Predictions of a model fitted to DFT for possibly hypothetical materials (not first-principles results)

amorphous Pd58Ge42 oxide was studied in ML-r2SCAN (remark: a learned potential made the glass), where its static k value equals 11.0.
Within ML-r2SCAN, ZrH/AlN(0001) is found to have an interfacial energy per unit area (γ_int) of 1.47 J m-2.
amorphous iron-germanium-silicon (57 at.% Fe, 24 at.% Ge and 19 at.% Si) was studied in ML-r2SCAN (remark: a learned potential made the glass), where its density (d) equals 7.01 g/cm³.
Within ML-r²SCAN+rVV10 with HSE06 band edges, the Pt_Ag defect in Ag2In2SeS3 (C2) (in the growth that favours it most) (remark: further charges may be stable) is found to have a formation energy for E_F in the middle of the band gap of 1.87 eV.